Crystal	Symmetry	System	Functional	Remark	Result
Ca₂Mn₂O₇	P1̄	-	ML-DFT (r2SCAN)	-	pressure derivative of the band gap -1 meV/GPa
InGa₄AgH₈Pd₃Au₃	Amm2	-	ML-DFT (r2SCAN)	-	elastic modulus (E) 66 GPa
Y₂SnS₄	Pnma	-	ML-r2SCAN shifted to the HSE06 gap+SOC	-	Δn at 589 nm 0.097
CaMgAu	Pnma	-	ML-DFT (r2SCAN)	-	upper limit of the phonon spectrum 248 cm⁻¹
RbDyCoSe₃	Cmcm	T/K = 300	ML-r2SCAN+rVV10	-	lattice thermal conductivity κ_L 1.74 W/(m K)
Y2CoAuC	P4/mmm	-	ML-DFT (r2SCAN)	-	RMS Fermi velocity 4.28 ×10⁵ m/s
Y₂Rh₅InSi₂	P4/mbm	-	ML-DFT (r2SCAN)	-	ρλ 23.9 ×10⁻¹⁶ Ω m²
UNbAg₂AsO₉	Pmmn	-	ML-r2SCAN+SOC	-	linear spin-splitting coefficient of the conduction band 0.0000 eV Å
Hf-terminated SrHfO₃ (010) covered by Cu₃Au (111)	-	-	ML-r2SCAN+rVV10	this method failed a lab check	work of adhesion (limited to the metal's work of cohesion) 1.15 J/m^2
SrCa₂BiN₃	I4̄2m	-	ML-DFT (r2SCAN)	-	elastic modulus (E) 77 GPa
Cs₃P₂UAs₆	C2/m	-	ML-r2SCAN+rVV10 shifted to the HSE06 gap	-	long-wavelength index of refraction 2.84
RaInAlTeSe₃	P1	-	ML-r2SCAN+rVV10 and r2SCAN	-	integrated molar absorption coefficient of the strongest IR band 309 km/mol